Pd [Fm3̄m], dilute limit of Mn doping; ML-r2SCAN; heat of solution with respect to the pure elemental solute: -1.64 eV
fcc Al, dilute limit of Se doping; ML-r2SCAN; heat of solution with respect to the pure elemental solute: 1.04 eV
bcc Sr, dilute limit of Ta doping; ML-r2SCAN; heat of solution with respect to the pure elemental solute: 2.12 eV
Nb [Im3̄m], dilute limit of Mg doping; ML-r2SCAN; heat of solution with respect to the pure elemental solute: 0.73 eV
face-centered cubic Pt, dilute limit of Ru doping; ML-r2SCAN; heat of solution with respect to the pure elemental solute: -0.08 eV
alpha-Ta, dilute limit of Ca doping; ML-r2SCAN; heat of solution with respect to the pure elemental solute: 3.01 eV
Hf [P6/mmm], dilute As solute; ML-r2SCAN; heat of solution with respect to the pure elemental solute: -0.78 eV